Calculated results with some random noise added

| crystal | space group | system | method | remark | result |
|---|---|---|---|---|---|
| 2H-WS2 | P63/mmc | Mo_W-H_i pair | approximate HSE06 | - | E_B (neutral) -0.31 eV |
| diamond cubic Si | - | interstitial C next to interstitial C | approximate HSE06 | - | position of the 0/-1 level above the VBM 1.55 eV |
| wurtzite AlN | P63mc | O_N-Zr_Al complex | approximate HSE06 | - | binding energy (positive if they attract) (O_N(+1) + Zr_Al(+1) → O_N–Zr_Al(+2)) -1.02 eV |
| sapphire (Al2O3) | - | C_O-F_O complex | approximate HSE06 | C_O–F_O(+4) may not be converged | energy released by the reaction C_O(+3) + F_O(+1) → C_O–F_O(+4) -0.6 eV |
| β-Ga2O3 | - | diffusing Sb interstitials carrying total charge +5 | approximate HSE06 | r2SCAN's barrier changed by +0.42 eV from the smaller supercell to the larger, so it may not be converged in the cell's size; In r2SCAN a form with the displaced host atom further from the guest, or the host further rearranged, lies up to 0.7 eV below the lowest compact form; The r2SCAN search in 90 sites also met a path whose top is at only about 1.3 eV | long-range migration barrier (along [0 0 1]) 1.87 eV |
| zinc-blende GaAs | F-43m | Mg_Ga substitutional defect next to a single As vacancy | approximate HSE06 | v_As can rearrange into a lower defect | binding energy (positive if they attract) (between neutral defects) 1.67 eV |
| Ru | P63/mmc | vacancy-mediated Ga diffusion, hcp, on Ru's site, paired with a vacancy of Ru | approximate r2SCAN | - | migration enthalpy (in all three dimensions) 2.42 eV |
| InGaZnO4 | P2/m | nearest-neighbor pair of an oxygen atom at an interstitial site and aluminum in place of one zinc atom, an ordered alloy | approximate HSE06 | - | binding energy (positive if they attract) (Al_Zn(+1) + O_i(0) → Al_Zn–O_i(+1)) -0.2 eV |
| rutile GeO2 | - | extra H atom between lattice sites adjacent to F substituting for O | approximate HSE06 | - | fixed-charge binding energy for F_O(+1) + H_i(+1) → F_O–H_i(+2) -0.41 eV |
| 4H-SiC | P63mc | nearest-neighbor pair of titanium in place of one silicon atom and substitutional chlorine on the carbon sublattice | approximate HSE06 | - | defect-pair binding energy for Cl_C(0) + Ti_Si(0) → Cl_C–Ti_Si(0) 1.13 eV |
| ZrO2 | - | Zn(i), q = 0, tetragonal | approximate r2SCAN | The r2SCAN search in the smaller supercell gave a path whose top lies 0.3 eV above this path's highest saddle in that same cell; With this defect the whole of the smaller supercell can distort from the tetragonal structure, and fall in r2SCAN by 1.5 eV; The lowest form's or the saddle's largest moves, in the smaller cell and then in HSE06, add up to over 0.8 Å, so HSE06's value is less sure | hopping barrier for long-range diffusion (within the (0 0 1) plane) 1.76 eV |
| monoclinic HfO2 | - | lithium interstitial beside lutetium replacing a hafnium atom | approximate HSE06 | - | binding energy (positive if they attract) (between neutral defects) 4.71 eV |
| tetragonal SrTiO3 | - | single Sc atom replacing Ti with the Sr monovacancy as its nearest neighbour | approximate HSE06 | sensitive to the host's soft mode; the perfect host can distort, which the reference lacks; the host may rearrange around Sc_Ti–v_Sr(0) | E(0/-3) − E_VBM 1.06 eV |
| GaP | F-43m | interstitial Ru atom, q = 0, zinc-blende, unpaired electrons: 2 | approximate HSE06 | - | long-range migration barrier (in all three dimensions) 1.04 eV |
| Hf0.5Zr0.5O2 in hafnia's polar orthorhombic form, with Hf and Zr in alternate (001) planes | - | O_i-O_i complex | approximate HSE06 | - | charge-neutral pair binding energy 0.15 eV |
| bixbyite In2O3 | - | interstitial Cl [-1] | approximate r2SCAN | - | activation energy for migration (in all three dimensions) 1.94 eV |
| rhombohedral LaAlO3 | R-3c | substitutional F on the O site with Mg at a site normally held by Al as its nearest neighbour | approximate HSE06 | - | defect-pair binding energy for F_O(+1) + Mg_Al(+1) → F_O–Mg_Al(+2) 0.5 eV |
| Ge-I | - | C on Ge's site next to N on Ge's site | approximate HSE06 | - | fixed-charge binding energy for C_Ge(0) + N_Ge(-1) → C_Ge–N_Ge(-1) 1 eV |
| ZrSiO4 | I41/amd | Pd(i)(0), zircon-type | approximate r2SCAN | - | energy barrier for diffusion (excluding formation) (along [0 0 1]) 0.26 eV |
| alpha-quartz SiO2 | - | O interstitial beside substitutional Zr on the Si sublattice | approximate HSE06 | - | thermodynamic charge transition level (0/-1) from the valence band 4.1 eV |
| orthorhombic Si2N2O | - | nearest-neighbor pair of nitrogen on the oxygen site and carbon at a nitrogen site | approximate HSE06 | - | 0/-1 level relative to the VBM 2.29 eV |
| bixbyite Y2O3 | - | substitutional Ge on the Y sublattice | approximate HSE06 | some electrons of Ge_Y(-2) may be the host's own; some electrons of Ge_Y(-3) may be the host's own | transition level above valence band (-2/-3) 4.92 eV |
| wurtzite GaN | - | In on Ga's site next to a vacancy of N | approximate HSE06 | - | CBM-referenced depth of ε(+3/+2) 3.14 eV |
| TiO2 | P42/mnm | Zr(Ti) diffusing via V(Ti) carrying total charge -4, rutile | approximate r2SCAN | - | long-range migration barrier (along [0 0 1]) 2.21 eV |